Q: What does ML-r2SCAN give for Gd2Be2GeO7 (space group P-421m)?
A: The hole eff. mass is 8 m_0.

Task: estimate the ML-r2SCAN with HSE06 band edges result for a ScGa/ZnS(001) stack (remark: this method failed a lab check).
Answer: Φ$_{Bn}$ 0.9 eV

Q: What does ML-r2SCAN give for monoclinic Cd$_{3}$CuCr (space group C2/m)?
A: The predicted band gap is 0.0 eV.

Q: What does ML-HSE06 with spin–orbit coupling give for the GaP/AlP$_{0.3125}$As$_{0.6875}$ interface grown on GaP(001) (remark: this method failed a lab check)?
A: The conduction band offset of AlAs$_{0.6875}$P$_{0.3125}$ with respect to GaP is -0.6 eV.